# Neural-network predictions

Calculations on O vacancy in HfTi2O6 (P-31m) (in the growth that favours it most) with ML-r²SCAN with HSE06 band edges (remark: further charges may be stable) yield a formation energy with Fermi level in mid gap of -1.31 eV. Calculations on Cs2Bi2MgSe5 (P23) with ML-r²SCAN+rVV10 yield a hole mass of 2.44 m_e. With ML-r²SCAN+U+rVV10, we obtain for trigonal Cu<sub>2</sub>Co<sub>3</sub>O<sub>5</sub> (#156) (at 300 K) an isotopically pure lattice thermal conductivity of 25.1 W/(m K). With ML-r²SCAN, we obtain for zirconium dissolved at low concentration in cubic nickel (Ni) (#225) a heat of solution from its element of -0.62 eV. Calculations on monoclinic KSrCuBr<sub>4</sub> (#11) with ML-r²SCAN and r²SCAN+rVV10 yield a static dielectric constant of 7.0. Calculations on the sodium antimonate–lanthanum aluminate heterointerface, strained to SrHf<sub>0.25</sub>Ti<sub>0.75</sub>O<sub>3</sub> (001) with an ML model of a dielectric-dependent hybrid + spin-orbit coupling (remark: this method failed a lab check) yield an electron barrier from the first layer into the second of 2.97 eV. Calculations on tetragonal iron platinum (101)/cubic zirconium carbide (100), lattice match 2 with ML-r²SCAN+rVV10 (remark: this method failed a lab check) yield a work of separation of 2.89 J/m². Calculations on zinc dissolved at low concentration in hexagonal hafnium (Hf) (#194) with ML-r²SCAN yield a heat of solution from its element of 0.03 eV. Calculations on Pnma CaSnO3(001) on I-42d AgAlS2(101) with ML-r²SCAN+rVV10 with HSE06 band edges yield a valence offset (film less substrate) of -2.26 eV. With ML-r²SCAN and PBEsol+U, we obtain for monoclinic CsBeVS<sub>3</sub> (#7) an electronic permittivity of 6.35. With ML-r²SCAN with HSE06 band edges, we obtain for a Li-on-Ca substitution in orthorhombic CaY<sub>2</sub>S<sub>4</sub> (#62) (in the growth that favours it most) (remark: further charges may be stable) a formation energy with Fermi level in mid gap of 0.48 eV. Calculations on H at an interstitial site in monoclinic ordered Mg<sub>0.8</sub>Zn<sub>0.2</sub>O (#12) (in the growth that favours it most) with ML-r²SCAN with HSE06 band edges (remark: further charges may be stable) yield a formation energy with Fermi level in mid gap of 2.00 eV. Calculations on cubic strontium fluoride (111) deposited on cubic strontium titanate (100), lattice match 2 with ML-r²SCAN+rVV10 with HSE06 band edges yield a valence offset (film less substrate) of -2.86 eV. With ML-r²SCAN, we obtain for rhombohedral K<sub>4</sub>Ta<sub>9</sub>Ti<sub>15</sub>N<sub>29</sub> (01-15) (#160) a work function of 2.97 eV. Calculations on tetragonal InScP (#99) with ML-r²SCAN yield a plasma frequency of 4.52 eV. Calculations on the (103) surface of Ru5Ga3 (P4/mmm) with ML-r²SCAN yield a work function of 4.81 eV.